Machine-learning estimates, not calculations

Calculations on Pmn21 TaIrTe4(001) on Fm-3m LuS(100) with estimated r2SCAN+rVV10 yield an interface separation energy of 0.8 J/m2.
With estimated r2SCAN+rVV10, we obtain for a film of orthorhombic Ta₃S₂ (010) on ZrSi2-type HfGe₂ (001) an interface separation energy of 0.7 J/m2.
Calculations on the Ga (010)–TaSi₂ (101̄1) interface with estimated r2SCAN+rVV10 (remark: this method has passed no lab check, and failed one on pairs that react) yield a work of interfacial separation per unit area of 2.4 J/m2.
Calculations on a film of cubic LuPd (110) on bcc Na (110) with estimated r2SCAN+rVV10 yield an interface separation energy of 1 J/m2.
With estimated r2SCAN+rVV10, we obtain for a film of rhombohedral Ni₃S₂ (101̄1) on cubic YPt₃ (110) an interface separation energy of 2.6 J/m2.
Calculations on a film of B2 TiTc (110) on hexagonal TaSi₂ (101̄0) with estimated r2SCAN+rVV10 yield an interface separation energy of 4.2 J/m2.
With estimated r2SCAN+rVV10, we obtain for a film of cubic YPt₃ (111) on rhombohedral Ni₃Se₂ (101̄1) an interface separation energy of 1.9 J/m2.
Calculations on a film of CrB-type TaB (010) on rhombohedral Sr₂NBr (0001) with estimated r2SCAN+rVV10 (remark: this method failed a lab check: work of separation) yield an interface separation energy of 0.9 J/m2.
With estimated r2SCAN+rVV10, we obtain for a film of monoclinic Nb₂Se (001) on hexagonal LaCu₂ (101̄1) an interface separation energy of 1.6 J/m2.
Calculations on a film of fcc Au (100) on cubic ZnSe₂ (100) with estimated r2SCAN+rVV10 (remark: this method failed a lab check: work of separation) yield an interface separation energy of 0.9 J/m2.
With estimated r2SCAN+rVV10, we obtain for Fd-3m ZrMo2(100) on P63mc Ru7B3(0001) an interface separation energy of 5.2 J/m2.
With estimated r2SCAN+rVV10, we obtain for a film of orthorhombic CrB (111) on fcc Pd (111) an interface separation energy of 4.1 J/m2.
Calculations on a film of orthorhombic ScSi (010) on chalcopyrite AgGaTe₂ (101) with estimated r2SCAN+rVV10 (remark: this method failed a lab check: work of separation) yield an interface separation energy of 1.4 J/m2.
Calculations on the Rh (001)–TaN-terminated Ta₂N (112̄1) interface with estimated r2SCAN+rVV10 (remark: this method has passed no lab check, and failed one on pairs that react) yield a work of interfacial separation per unit area of 5.7 J/m2.
With estimated r2SCAN+rVV10, we obtain for a film of hexagonal Ru (101̄0) on bcc Nb (110) an interface separation energy of 5.9 J/m2.
With estimated r2SCAN+rVV10, we obtain for P-3m1 CaZn2As2(0001) on R-3m RbErO2(0001) an interface separation energy of 0.3 J/m2.
Calculations on a film of β-WP₂ (111) on fluorite-type NiSi₂ (111) with estimated r2SCAN+rVV10 yield an interface separation energy of 2.1 J/m2.
Calculations on P63/mmc Mo2GaC(10-10) on Fm-3m TaC(100) with estimated r2SCAN+rVV10 yield an interface separation energy of 1.9 J/m2.
With estimated r2SCAN+rVV10, we obtain for a film of C40 TaGe₂ (0001) on tetragonal BaSe₃ (100) (remark: this method failed a lab check: work of separation) an interface separation energy of 1.7 J/m2.
With estimated r2SCAN+rVV10, we obtain for a film of tetragonal CuInSe₂ (110) on chalcopyrite MgGeAs₂ (110) an interface separation energy of 1.3 J/m2.
Calculations on P63/mmc Tl(10-11) on Cmcm Hf3AlN(010) with estimated r2SCAN+rVV10 yield an interface separation energy of 2.4 J/m2.
With estimated r2SCAN+rVV10, we obtain for a film of monoclinic Pb₂O₃ (102̄) on orthorhombic Gd₃GaO₆ (110) an interface separation energy of 1.8 J/m2.
With estimated r2SCAN+rVV10, we obtain for Pnma SrY2O4(100) on Fd-3m Ge(111) an interface separation energy of 1.1 J/m2.
With estimated r2SCAN+rVV10, we obtain for a film of tetragonal TiAl (110) on trigonal SrMg₂N₂ (101̄1) (remark: this method failed a lab check: work of separation) an interface separation energy of 1.1 J/m2.
With estimated r2SCAN+rVV10, we obtain for Pm-3m TiRu(111) on I4/mmm Ba4As2O(110) (remark: this method failed a lab check: work of separation) an interface separation energy of 1.4 J/m2.
With estimated r2SCAN+rVV10, we obtain for the Sr (111)–Y₂Si₂O₇ (110) interface (remark: this method failed a lab check: a work of adhesion's change between two substrates) a work of interfacial separation per unit area of 0.8 J/m2.
With estimated r2SCAN+rVV10, we obtain for a film of rhombohedral SrSn₂As₂ (0001) on C49 ZrSi₂ (010) an interface separation energy of 1.5 J/m2.
With estimated r2SCAN+rVV10, we obtain for a film of C15 NdPt₂ (110) on monoclinic Lu₂WO₆ (101) (remark: this method failed a lab check: work of separation) an interface separation energy of 2.1 J/m2.
Calculations on a film of cubic PbS (110) on cubic LuNiSb (110) with estimated r2SCAN+rVV10 yield an interface separation energy of 2.1 J/m2.
With estimated r2SCAN+rVV10, we obtain for P213 ZrOS(100) on F-43m BN(100) an interface separation energy of 2.2 J/m2.
Calculations on the Pd (001)–C-terminated Ti₃AlC (111) interface with estimated r2SCAN+rVV10 (remark: this method has passed no lab check, and failed one on pairs that react) yield a work of interfacial separation per unit area of 4.5 J/m2.
With estimated r2SCAN+rVV10, we obtain for a film of cubic La (100) on perovskite Ti₃AlC (100) an interface separation energy of 2.3 J/m2.